A fitted model's guesses:

1. ordered Hg0.8Zn0.2Te in P3m1, No. 156: ML-r2SCAN+rVV10 elastic anisotropy index Aᵁ 0.44
2. YZnGe2 in I4/mmm, No. 139: ML-r²SCAN elastic anisotropy index Aᵁ 0.35